## LiGaO2 (I-42d), interstitial Ga
ML-HSE06 hybrid DFT results
remark: further charges may be stable
(0/-1) thermodynamic transition level above the valence band edge: 4.9 eV

## amorphous Y52Ni48 oxide
ML-r2SCAN+rVV10 results
remark: a learned potential made the glass
Young modulus: 106 GPa

## tetragonal ZrAlCr3Fe3B16 (I4/mmm)
ML-revTPSS results
predicted energy gap: 0.0 eV

## orthorhombic Ga3SiCN3 (Pmn21), temperature: 300
ML-r2SCAN meta-GGA results
average lattice thermal conductivity κ_L at 300 K without isotope scattering (Boltzmann transport equation, r2SCAN): 151 W m⁻¹ K⁻¹

## Ca(IO3)2 (P21/c)
ML-r2SCAN meta-GGA results
electronic contribution to the dielectric constant: 3.4

## CuMoTeO6 (P-1)
ML-HSE06 hybrid DFT results
predicted energy gap: 3.1 eV

## orthorhombic intermetallic DyY3Hg4 (Pmn21)
ML-GGA-PBEsol results
incompressibility: 71 GPa

## Re on GaAs(110)
ML-r2SCAN meta-GGA results
interfacial energy per unit area (γ_int): 1.6 J m⁻²